Values estimated by a neural network for real and hypothetical materials (not simulated directly):

Ag12 Ca3 Ga16 Y9 (#81); ML-r2SCAN meta-GGA; shear modulus: 37 GPa
melt-quenched amorphous Al0.51Si0.28Sc0.21O1.52N0.08; ML-r2SCAN+rVV10 (remark: a learned potential made the glass); Young's modulus: 121 GPa
B4 Ca7 In2 Rh1 Zr16 (#156); ML-r2SCAN meta-GGA; plasma frequency: 1.8 eV
interface between Ag(001) and orthorhombic perovskite-type CaZrO3(001); ML-r2SCAN+rVV10 (remark: this method failed a lab check); work of separation: 0.8 J/m²
O12 Pb4 Ti1 Zr3 (#8); ML-r2SCAN, with HSE06's ε∞; static dielectric constant: 67
Ba3 N4 U1 (#42); ML-r2SCAN meta-GGA; hole mass: 1.0 m_e
Pb0.5Ba0.5HfO3/BiInO3 heterostructure, strained to SrTiO3 (001); an ML model of a dielectric-dependent hybrid + SOC (remark: this method failed a lab check); electron barrier from the first layer into the second: -0.1 eV
Au6 Cd3 In1 (#11); ML-r2SCAN meta-GGA; formation energy: -0.2 eV per atom